Predictions of a model fitted to DFT for real and hypothetical materials.

[ML-r2SCAN+U] orthorhombic CrAlHgF6 (space group P2_12_12_1): heat of formation = -3.01 eV/atom
[ML-r2SCAN] orthorhombic Al5Gd (space group Cmmm): heat of formation = -0.23 eV/atom
[ML-r2SCAN] Mn7Cr2GaCo9Ru3 (space group Pmc21): heat of formation = -0.05 eV/atom
[ML-r2SCAN] cubic Ga2ZnAlLa2 (space group Pm-3m): heat of formation = -0.53 eV/atom
[ML-r2SCAN+rVV10] orthorhombic Pd3K6I4Cl8 (space group Amm2): heat of formation = -1.46 eV/atom
[ML-r2SCAN] Rh7Ga (space group Fm-3m): heat of formation = -0.18 eV/atom
[ML-r2SCAN] Ca4Mg4Mn2Re2H11 (space group P-42m): heat of formation = -0.31 eV/atom
[ML-r2SCAN] tetragonal Ru2TaBa (space group P4/mmm): heat of formation = -0.06 eV/atom